the In0.0625Al0.9375As0.25Sb0.75–In0.875Ga0.125As0.875P0.125 heterointerface, pseudomorphic on In0.875Al0.125As(001) was studied in ML-HSE06+SOC (remark: this method failed a lab check), where its CBO (In0.875Ga0.125As0.875P0.125 − In0.0625Al0.9375As0.25Sb0.75) equals -1.20 eV.
Within ML-HSE06+SOC, the In0.3125Ga0.6875As0.125Sb0.875–AlxGa1−xSb (x = 0.8125) heterointerface, pseudomorphic on GaSb(001) (remark: this method failed a lab check) is found to have a CBO (Al0.8125Ga0.1875Sb − In0.3125Ga0.6875As0.125Sb0.875) of 0.70 eV.